Estimates from a network trained on simulations for real and hypothetical materials (not calculations):

| Formula | Space group | Method | Crystal binding energy relative to isolated atoms [eV per atom] |
|---|---|---|---|
| BaMg2Rh2Se5S | R-3m, no. 166 | ML-r²SCAN | 4.08 |
| Zn2Ir3PdRuW | P4mm, no. 99 | ML-r²SCAN | 5.59 |
| MgNiRh2 | P4/mmm, no. 123 | ML-r²SCAN | 4.49 |
| Sc3Bi2Se | I4/mmm | ML-r²SCAN | 4.29 |
| MnAlSn | I4mm, no. 107 | ML-r²SCAN | 3.37 |
| ordered Si0.375Ge2.625Se | Cmcm, no. 63 | ML-r²SCAN | 3.78 |
| CsInO2 | Pbcm | ML-r2SCAN+rVV10 | 4.00 |
| Mg18Ni8ZnGaSb8Te12 | Pm, no. 6 | ML-r²SCAN | 3.11 |
| YPt9In2 | P4/mmm, no. 123 | ML-r²SCAN | 5.68 |
| KIBr4 | C2/c | ML-r2SCAN+rVV10 | 2.14 |
| MgAgAu2 | I-4m2, no. 119 | ML-r²SCAN | 3.23 |
| Na2Sr7FeSi2Au3 | Cmmm, no. 65 | ML-r2SCAN+rVV10 | 3.17 |
| Ca10La3Lu5Sc2O30 | P3m1, no. 156 | ML-r²SCAN | 6.15 |
| Cs2KSn2F7 | P-1, no. 2 | ML-r2SCAN+rVV10 | 4.07 |
| Cs3In2F9 | P-3m1, no. 164 | ML-r²SCAN | 4.01 |
| NaGaW3Se11 | C2/m, no. 12 | ML-r2SCAN+rVV10 | 4.24 |
| Nb5O12F | Pmma, no. 51 | ML-r²SCAN | 6.66 |
| Cs7Sn7SbSe12 | R3 | ML-r²SCAN | 3.12 |
| Sr4AgAu | P4/mmm, no. 123 | ML-r²SCAN | 2.57 |
| Na3Cl2Br | R-3c, no. 167 | ML-r2SCAN+rVV10 | 3.26 |
| Ag4Sn3Ge2Bi3 | P2_1/m, no. 11 | ML-r2SCAN+rVV10 | 3.10 |
| Rh3Al5N8 | I-43m, no. 217 | ML-r²SCAN | 5.32 |
| PtSc2SnO6 | C2/m | ML-r²SCAN | 5.92 |
| Mg2Ga2PN5 | Cm | ML-r2SCAN+rVV10 | 4.61 |
| Li3Mn2Sn2Pd3Au | Pmc2_1, no. 26 | ML-r2SCAN+rVV10 | 3.77 |
| GeF4 | P2_1/c, no. 14 | ML-r2SCAN+rVV10 | 4.09 |
| ordered Hf0.4Zr0.6TaTlO5 | P-1, no. 2 | ML-r²SCAN | 6.72 |
| Sn5YHf6 | Cmmm, no. 65 | ML-r²SCAN | 5.39 |
| Y3Au4Si6 | P3m1, no. 156 | ML-r²SCAN | 4.77 |
| Hf7ZrSc10Cu6 | Immm | ML-r²SCAN | 4.79 |
| Zn2AlN | P2_1/m, no. 11 | ML-r²SCAN | 3.20 |
| Cs6K8Tl3SnSb7 | P-1, no. 2 | ML-r2SCAN+rVV10 | 2.26 |